- GdAu2Si2 in I4/mmm, (101) surface: ML-r²SCAN work function 3.24 eV
- TiGe2O6 in C2/c, Co on Ti's site: ML-HSE (remark: further charges may be stable) transition level above valence band (+1/0) 0.76 eV
- chromium in #229, dilute Pd solute: ML-r²SCAN heat of solution from its element 0.51 eV
- Cs3Na2La3H2O8 in #2: ML-r²SCAN electronic permittivity 3.34
- SiAg2TeSeS in #2: ML-HSEsol static dielectric constant 9.3
- amorphous B2O3/monolayer MoTe2 interface: ML-r²SCAN with hybrid band edges (remark: a learned potential made the glass; this method failed a lab check) electron barrier 3.06 eV
- glassy 57ZnO–29GeO2–14WO3 (mol%): ML-r²SCAN+rVV10 (remark: a learned potential made the glass) density 5.47 g/cm³
- amorphous Hf73Zr15Al12 oxynitride with 16% N: ML-r²SCAN+rVV10 (remark: a learned potential made the glass) formation energy -3.32 eV/atom
- Ru(0001) on MgAl2O4(001) (spinel structure): ML-r²SCAN+rVV10 with HSE06 band edges electron barrier 3.33 eV
- zinc metagermanate in #148, N(O) defect: ML-HSE (remark: further charges may be stable) transition level above valence band (+1/0) 1.05 eV
- BaAg6Te4 in #8, (010) slab: ML-r²SCAN+rVV10 ionization energy 5.00 eV
- GeTeSe in #1: ML-r²SCAN+rVV10 (remark: without LO-TO splitting) highest zone-center phonon 279 cm⁻¹